Rough figures, taken from calculations and perturbed at random.

Approximate DFT (r2SCAN) ΔE relative to the closest pair (lowest found, q = +1, d = 4.45 Å) for F on O's site next to Ti on Hf's site in HfZrO4 (Pc, an ordered alloy): 0.10 eV.
The approximate DFT (r2SCAN) prediction for the ΔE relative to the closest pair (lowest found, q = -1, d = 4.54 Å) of Li on Ga's site next to O on N's site in wurtzite GaN (P63mc) is about 1.06 eV.
Approximate DFT (r2SCAN) | a Be-for-Ga substitution adjacent to a Be-for-Ga substitution in CuAu-type InGaAs2 (ordered alloy) (remark: Be_Ga–Be_Ga(-2) can rearrange into a lower defect) | ΔE relative to the closest pair (lowest found, q = -2, d = 5.87 Å) | -0.3 eV
Evaluating the ΔE relative to the closest pair (lowest found, q = 0, d = 5.45 Å) for the divacancy in diamond cubic silicon with approximate DFT (r2SCAN) gives about 2.27 eV.
We consider Mg on Ga's site next to a vacancy of N in wurtzite GaN (P63mc), for which the approximate DFT (r2SCAN) ΔE relative to the closest pair (lowest found, q = +2, d = 3.74 Å) is 0.56 eV.
Approximate DFT (r2SCAN) predicts the ΔE relative to the closest pair (lowest found, q = +2, d = 4.47 Å) for Al on Y's site next to a vacancy of O in cubic Y2O3 (Ia-3) to be 1.0 eV.
Property: ΔE relative to the closest pair (lowest found, q = +1, d = 3.61 Å); system: a La-for-Zr substitution adjacent to a missing O atom in monoclinic zirconia; approximate DFT (r2SCAN) value: about 0.5 eV.
The approximate DFT (r2SCAN) result for the ΔE relative to the closest pair (lowest found, q = +1, d = 2.95 Å) of a substitutional Ge dopant adjacent to a substitutional P dopant in cubic diamond (carbon) is about -2.13 eV.
The approximate DFT (r2SCAN) prediction for the ΔE relative to the closest pair (lowest found, q = -2, d = 5.39 Å) of an Ag-for-Zn substitution adjacent to a Na-for-Zn substitution in sphalerite (zinc sulfide) is 0.1 eV.
Our approximate DFT (r2SCAN) estimate of the ΔE relative to the closest pair (lowest found, q = +1, d = 4.7 Å) for a N-for-As substitution adjacent to a Si-for-Ga substitution in zinc blende gallium arsenide is -0.18 eV.
For reference, the approximate DFT (r2SCAN) ΔE relative to the closest pair (lowest found, q = +1, d = 4.81 Å) for Sc on Zr's site next to a vacancy of O in monoclinic ZrO2 (P21/c) is about 0.57 eV.
Checked the approximate DFT (r2SCAN) ΔE relative to the closest pair (lowest found, q = +2, d = 3.61 Å) for a Hf-for-Zr substitution adjacent to a missing O atom in monoclinic zirconia (P2_1/c, #14) and got about 0.42 eV.
We report the approximate DFT (r2SCAN) ΔE relative to the closest pair (lowest found, q = +2, d = 4.5 Å) for a S-for-N substitution adjacent to a S-for-N substitution in wurtzite gallium nitride (P6_3mc, #186) as -0.06 eV.
If you need the ΔE relative to the closest pair (lowest found, q = +2, d = 3.61 Å) for an As-for-Si substitution adjacent to a N-for-C substitution in 4H-silicon carbide (P6_3mc, #186), approximate DFT (r2SCAN) gives about -0.8 eV.
In the approximate DFT (r2SCAN) description of an oxygen–zirconium divacancy in monoclinic zirconia (P2_1/c, #14), the ΔE relative to the closest pair (lowest found, q = -2, d = 4.91 Å) is 1.66 eV.
